A fitted model's guesses for possibly hypothetical materials

At the ML-r2SCAN level, the nickel germanide Ni₆Ge [R-3] shows a density of states at the Fermi level of 1.03 per eV per atom.